Rough figures, taken from calculations and perturbed at random

Task: estimate the approximate HSE06 result for the H interstitial in the first coordination shell of Nb at a site normally held by Hf in monoclinic HfO2 [P21/c].
Answer: stabilization energy of the pair in Nb_Hf(0) + H_i(+1) → Nb_Hf–H_i(+1) -0.03 eV